Machine-learning estimates, not calculations

According to estimated r²SCAN, diffusion of Si-site vanadium via Si vacancies in 4H-silicon carbide in P6_3mc (doubly positive) has a migration barrier of 4.88 eV. According to surrogate r²SCAN, W(i) diffusion in zinc-blende ZnSe in F-43m (singly positive) has a migration barrier of 1.04 eV. At the ML-predicted r²SCAN level, P migration by the interstitial mechanism in GeO2 in P3121 (α-quartz, charge +1) shows a migration barrier of 1.33 eV. According to ML-r²SCAN, La(i) diffusion in zircon-type ZrSiO4 in I4_1/amd (triply positive) has a migration barrier of 1.34 eV.